Estimates for ideal, clean interfaces

Pm-3m NbO(100) on R-3m Sr2NI(0001) was studied in ML-predicted r2SCAN+rVV10 (remark: this method failed a lab check: work of separation), where its interface separation energy equals 0.39 J/m2. Within ML-predicted r2SCAN+rVV10, Al(110) (Fm3̄m) deposited on Ni(111) (Fm3̄m) is found to have an interface separation energy of 3.57 J/m2. CdSnP₂(110) (I4̄2d) deposited on As₂S₃(010) (P2₁/c) was studied in ML-predicted r2SCAN+rVV10, where its interface separation energy equals 0.34 J/m2. Within ML-predicted r2SCAN+rVV10, PdTe(101̄0) (P6₃/mmc) deposited on Bi₂O₂Te(103) (I4/mmm) (remark: this method failed a lab check: work of separation) is found to have an interface separation energy of 0.41 J/m2. Cu₂MgSiS₄(010) (Pmn2₁) deposited on HfS₂(0001) (P3̄m1) was studied in ML-predicted r2SCAN+rVV10, where its interface separation energy equals 0.31 J/m2. Within ML-predicted r2SCAN+rVV10, WSi₂(110) (I4/mmm) deposited on TbMg(110) (Pm3̄m) is found to have an interface separation energy of 2.95 J/m2. Within ML-predicted r2SCAN+rVV10, AgInS₂(101) (I4̄2d) deposited on MgSiAs₂(101) (I4̄2d) is found to have an interface separation energy of 1.08 J/m2. Within ML-predicted r2SCAN+rVV10, CuSe₂(010) (Pnnm) deposited on SiO₂(110) (I4̄2d) (remark: this method failed a lab check: work of separation) is found to have an interface separation energy of 0.63 J/m2. NiSb₂(010) (Pnnm) deposited on Sr₂NBr(0001) (R3̄m) was studied in ML-predicted r2SCAN+rVV10 (remark: this method failed a lab check: work of separation), where its interface separation energy equals 0.44 J/m2. BaPd(010) (Cmcm) deposited on CaPtO₃(001) (Cmcm) was studied in ML-predicted r2SCAN+rVV10 (remark: this method failed a lab check: work of separation), where its interface separation energy equals 2.11 J/m2. Within ML-predicted r2SCAN+rVV10, I4/mmm TiAl3(112) on Fm-3m Au(111) is found to have an interface separation energy of 2.89 J/m2. P-6m2 MoP(10-11) on Cmcm VB(010) was studied in ML-predicted r2SCAN+rVV10, where its interface separation energy equals 5.02 J/m2. Ti₃Al(101̄0) (P6₃/mmc) deposited on Gd₂BiO₂(101) (I4/mmm) was studied in ML-predicted r2SCAN+rVV10, where its interface separation energy equals 2.65 J/m2. Ir(110) (Fm3̄m) deposited on K₂O(110) (Fm3̄m) was studied in ML-predicted r2SCAN+rVV10 (remark: this method failed a lab check: work of separation), where its interface separation energy equals 1.59 J/m2. Within ML-predicted r2SCAN+rVV10, FeRh(100) (Pm3̄m) deposited on ZrTe₃(001) (P2₁/m) is found to have an interface separation energy of 1.73 J/m2. Within ML-predicted r2SCAN+rVV10, Cr₃C₂(001) (Pnma) deposited on BaAl₂Te₄(100) (P4/nbm) (remark: this method failed a lab check: work of separation) is found to have an interface separation energy of 1.39 J/m2. Within ML-predicted r2SCAN+rVV10, Pm-3m RuAl(100) on I4/mmm TiAl3(001) is found to have an interface separation energy of 5.61 J/m2. Ti₂AlC(0001) (P6₃/mmc) deposited on ZrB₁₂(110) (Fm3̄m) was studied in ML-predicted r2SCAN+rVV10, where its interface separation energy equals 5.56 J/m2. Pd(110) (Fm3̄m) deposited on TaIr₃(100) (Pm3̄m) was studied in ML-predicted r2SCAN+rVV10, where its interface separation energy equals 5.05 J/m2. Within ML-predicted r2SCAN+rVV10, LaSb(100) (Fm3̄m) deposited on Tm₂O₂S(0001) (P3̄m1) (remark: this method failed a lab check: work of separation) is found to have an interface separation energy of 0.88 J/m2. Within ML-predicted r2SCAN+rVV10, LiF(100) (Fm3̄m) deposited on Bi₂GeO₅(110) (Cmc2₁) is found to have an interface separation energy of 0.53 J/m2. Within ML-predicted r2SCAN+rVV10, LiYF₄(101) (scheelite structure) covered by Mg(0001) (remark: this method failed a lab check: a work of adhesion's change between two substrates) is found to have a work of interfacial separation per unit area of 0.37 J/m2. Within ML-predicted r2SCAN+rVV10, AlF₃(101̄0) (rhombohedral trifluoride structure) covered by Sn(100) (remark: this method failed a lab check: a work of adhesion's change between two substrates) is found to have a work of interfacial separation per unit area of 0.22 J/m2. Within ML-predicted r2SCAN+rVV10, I4/mcm Hf2Ge(101) on I41/amd HfSiO4(110) (remark: this method failed a lab check: work of separation) is found to have an interface separation energy of 1.24 J/m2. MgSiN₂(100) (β-NaFeO2 structure) covered by Hf(0001) was studied in ML-predicted r2SCAN+rVV10 (remark: this method failed its lab check), where its work of interfacial separation per unit area equals 2.73 J/m2. Within ML-predicted r2SCAN+rVV10, Fm-3m Au(111) on Fd-3m TiW(110) [bcc (110)] is found to have an interface separation energy of 4 J/m2. SrTl(110) (Pm3̄m) deposited on TaP(101) (I4₁md) was studied in ML-predicted r2SCAN+rVV10, where its interface separation energy equals 1.88 J/m2. TaN(112̄0) (P6̄m2) deposited on Ta(110) (Im3̄m) was studied in ML-predicted r2SCAN+rVV10, where its interface separation energy equals 4.43 J/m2. Within ML-predicted r2SCAN+rVV10, R-3c InBO3(10-14) on P21 HfZrO4(001) [ferroelectric hafnia (100)] is found to have an interface separation energy of 1.38 J/m2. Within ML-predicted r2SCAN+rVV10, TeO₂(101) (paratellurite structure) covered by Rh(001) (remark: this method failed a lab check: a work of adhesion's change between two substrates) is found to have a work of interfacial separation per unit area of 1.26 J/m2. MgSe₂(110) (Pa3̄) deposited on CoF₂(110) (P4₂/mnm) was studied in ML-predicted r2SCAN+rVV10, where its interface separation energy equals 1.3 J/m2. Within ML-predicted r2SCAN+rVV10, Cu₃TaS₄(100) (P4̄3m) deposited on SrMoO₄(001) (I4₁/a) is found to have an interface separation energy of 0.75 J/m2.